LaxY1−xScO3 (x = 0.5)/NaTaxNb1−xO3 (x = 0.75) heterojunction on NdGaO3(001) by an ML model of a dielectric-dependent hybrid + spin-orbit coupling (remark: this method failed a lab check) => valence-band offset (La0.5Y0.5ScO3 minus NaTa0.75Nb0.25O3) 0.29 eV
rhombohedral W6In4N9 (R3m), point defect V_In^×, indium chemical potential at its upper limit by ML-r²SCAN => E_form 0.23 eV
orthorhombic AuPt6Ge (Amm2) by ML-r²SCAN => ωp 4.55 eV
NaLuS2(10-14) [R-3m] deposited on TiNb3O6(10-11) [R-3] by ML-r2SCAN+rVV10 with HSE06 band edges => valence-band offset (NaLuS2 minus TiNb3O6) -0.80 eV